According to ML-DFT-r2SCAN, Zr3ScO in Cmcm has an intrinsic resistivity at 300 K of 73 μΩ-cm.

At the ML-r2SCAN+rVV10 level, the ML MoSe2/Nb(110) interface shows an unrelaxed W_sep of 1.70 J m-2.

According to ML-DFT-r2SCAN, a dilute Zn solute in Al in Im-3m has a solution enthalpy referenced to the pure solute element of 0.22 eV.

According to ML-r2SCAN+rVV10, Zn2GaSbN4 in Pc, No. 7 has an effective mass (holes) of 1.31 mₑ.

At the ML-r2SCAN+rVV10 level, the ML WS2/ZrTe2 interface shows an unrelaxed W_sep of 0.27 J m-2.

According to ML-DFT-r2SCAN, Zr(AsO4)Cl in C2/m, No. 12 has an effective mass (holes) of 2.46 mₑ.

At the ML-DFT-r2SCAN level, CaPdCuGe2 in I-4m2, No. 119 shows a free-carrier plasma frequency of 5.64 eV.

At the ML-r2SCAN+rVV10 level, CaTe in P63/mmc (remark: without LO-TO splitting) shows an ω_max(Γ) of 213 cm-1.

At the ML-DFT-r2SCAN level, Sr6GaAg2 in C2/m, No. 12 shows a ΔE_f of -0.18 eV atom⁻¹.

At the ML-r2SCAN+rVV10 level, the ML MoSSe (Se side down)/MoSi2(110) interface shows an unrelaxed W_sep of 0.77 J m-2.

At the ML-DFT-r2SCAN level, BaSrTaN3 in C2/c shows an ε_s of 17.6.

At the ML-r2SCAN+rVV10 with HSE06 band edges level, Tl(0001) on LaInO3(001) (orthorhombic perovskite structure) shows an n-type Schottky barrier height of 1.49 eV.

According to ML-r2SCAN+U, Mg4MnO6 in R-3c, No. 167 has a ΔE_f of -2.69 eV atom⁻¹.

According to ML-r2SCAN+rVV10, a bilayer of NbRhS4 (remark: this method failed a lab check) has an interlayer separation energy of 0.343 J m-2.

At the ML-DFT-r2SCAN level, CrHf on amorphous HfO2 (remark: a learned potential made the glass) shows a rigid work of separation of 3.68 J m-2.

At the ML-HSE06+SOC level, the junction between Al0.5625Ga0.4375P0.25Sb0.75 and InAlP (In fraction 0.8125) on a (001) InP substrate (remark: this method failed a lab check) shows a CBM of In0.8125Al0.1875P relative to Al0.5625Ga0.4375P0.25Sb0.75 of -0.40 eV.

According to ML-r2SCAN+rVV10 with HSE06 band edges, orthorhombic BaCO3(100) grown on cubic BaSnO3(110) has a VBM of BaCO3 relative to BaSnO3 of 0.02 eV.

According to ML-DFT-HSE06, the (01-15) surface of Ba3Zr2TiO9 in P-3m1 (from the bulk band edges) has an ionization potential of 6.68 eV.

At the ML-r2SCAN+rVV10 level, C10H8AgBrO2 in C2/c, No. 15 shows an effective mass (holes) of 5.2 mₑ.

At the ML-DFT-HSE06 level, Dy6TmS8 in Fm-3m, No. 225 (remark: 4f levels left out) shows a predicted E_g of 0.00 eV.

According to ML-r2SCAN+rVV10, cubic HfRu(100) grown on orthorhombic Na2S5(001) (remark: this method failed a lab check) has a work of interfacial separation of 4.36 J m-2.

At the ML-HSE06+SOC level, the junction between Si0.28125Ge0.625Sn0.09375 and Ge on a (110) Ge substrate (remark: this method failed a lab check) shows a CBM of Ge relative to Si0.28125Ge0.625Sn0.09375 of 0.03 eV.

According to ML-r2SCAN+rVV10 with HSE06 band edges, Fm-3m Cu(100) on P21/c SrBiO3(10-1) (remark: this method failed a lab check) has an n-type Schottky barrier height of 0.15 eV.

According to ML-DFT-r2SCAN, amorphous SiO2/HfO2 with an oxide layer of 75% P and 25% Sc (remark: a learned potential made the glass; this method failed a lab check; the HfO2 is largely crystalline) has a Vth change of -0.395 V.

At the ML-DFT-r2SCAN level, the (01-11) surface of Ba2RhBi6 in P-3m1 shows a workfunction of 3.55 eV.

At the ML-DFT-r2SCAN level, the Cr3Ga2(0001) surface in P6_3/mmc, No. 194 shows a meta-GGA (r2SCAN) adsorption energy for *H of -0.51 eV.

At the ML-DFT-r2SCAN level, the La2CuMg2(312) surface in Cmcm, No. 63 shows a surface formation energy of 0.87 J m-2.

At the ML-DFT-r2SCAN level, crystalline Ga on HfO2 (remark: a learned potential made the glass) shows a rigid work of separation of 0.70 J m-2.

At the ML-DFT-r2SCAN level, the Fe8RhN8(20-21) surface in P6_322, No. 182 shows a workfunction of 4.70 eV.

At the ML-DFT-r2SCAN level, HgTa2O6 in P-1, No. 2 shows a G-modulus of 46.2 GPa.

At the ML-r2SCAN+rVV10 with HSE06 band edges level, trigonal Ag2BaS2(0001) grown on cubic CdTe(100) shows a VBM of Ag2BaS2 relative to CdTe of -0.51 eV.

According to ML-r2SCAN+U, TlPbCuGeO4 in Pc has a B_0 of 24.2 GPa.